In place of calculations or measurements, all entries below give a machine-learned model's estimate of what the named method would yield. Some random noise has been added.

Note on C on S's site next to interstitial Co in 2H-WS2 (P63/mmc): binding energy of the complex (neutral defects, > 0 is attractive) with ML-predicted HSE06 is 2.0 eV.
Result for Nb on Si's site next to interstitial Fe in diamond cubic Si (Fd-3m), ML-predicted HSE06 level, pair binding energy for neutral pair from neutral constituents (> 0 is attractive): 1.55 eV.
Entry for interstitial Na next to interstitial Pt in diamond-cubic Ge (Fd-3m): ML-predicted HSE06 binding energy (positive if bound) for neutral defects = about 1.1 eV.
For reference, the ML-predicted r²SCAN segregation energy per atom (most stable interface position minus a position inside the semiconductor) for the Pt2Ge (Fe2P type)/Si(111) interface with the N_i defect (remark: an idealized interface) is -1.2 eV.
Entry for Ga(010) on rutile-structured MgF2(100) with C at 1.09 monolayer coverage where the two meet (remark: this method failed a lab check: a work of adhesion's change between two substrates): ML-predicted r²SCAN+rVV10 relaxed film-substrate work of separation = about 0.2 J/m^2.
ML-predicted r²SCAN predicts the bulk-to-interface segregation energy for Ru at an interstitial site at the plane of contact between Ga and Si(001) (remark: an idealized interface) to be -1.8 eV.
Within ML-predicted r²SCAN, the interfacial work of separation for the Ag(111)/ζ-Fe2N-structured W2C(101) stack with 4.7e14 atoms/cm² of N between the layers (remark: not checked against measurements) comes to 1.11 J/m^2.
Our ML-predicted HSE06 estimate of the E_b (energy released on pairing) for neutral pair from neutral constituents for the Ca_W–V_S pair in tungstenite (tungsten disulphide) (P6_3/mmc, #194) is 1.20 eV.
What does ML-predicted r²SCAN give for the best-site segregation energy of a substitutional Zn atom located at the SiGe(110)/TiSi2 boundary (remark: an idealized interface)? about -0.8 eV.
ML-predicted HSE06 puts the Eb (neutral defects, energy cost of separating the pair) for a vacancy of Ca next to Na on Ca's site in CaF2 (Fm-3m) at -0.2 eV.
Our ML-predicted r²SCAN estimate of the segregation energy (final minus initial energy as the dopant leaves the semiconductor interior for the best interface site) for SrSi on Ge(001) with an interstitial Au atom at the interface (remark: an idealized interface) is -3.21 eV.
We report the ML-predicted r²SCAN+rVV10 interfacial work of separation for the Ni(111)-on-Hf-terminated orthorhombic perovskite-structured SrHfO3(101) interface carrying F at 0.39 monolayer coverage (remark: this method failed a lab check: a work of adhesion's change between two substrates) as 1.5 J/m^2.
Result for substitutional Be on the Si site at the plane of contact between Bi and Si(001) (remark: an idealized interface), ML-predicted r²SCAN level, segregation energy (dopant energy at the best interface site minus that inside the semiconductor): -1.3 eV.
Next is the F interstitial neighboring P replacing O (Fᵢ–P_{O}) in ceria (CeO₂), where ML-predicted HSE06 puts the binding energy (positive if they attract) (between neutral defects) at 1.11 eV.
Estimated pair binding energy for neutral defects (positive if bound) for the Na<sub>i</sub>–Si<sub>O</sub> complex in bixbyite indium oxide (Ia-3, cubic) (ML-predicted HSE06): about 0.6 eV.
